Surrogate-model predictions

formula	case	functional	remark	result
zincblende Si0.5Ge0.5	vanadium interstitial paired with a selenium dopant on a germanium site, long-range-ordered alloy	estimated hybrid DFT (HSE06)	-	binding energy (positive if they attract) (Se_Ge(0) + vanadium_i(+1) → Se_Ge–vanadium_i(+1)) 0.98 eV
h-BN	1NN complex of the V_B defect with K occupying one B site	ML-predicted HSE06	shallow levels aren't counted	ε(+2/0) above the valence band maximum 0.95 eV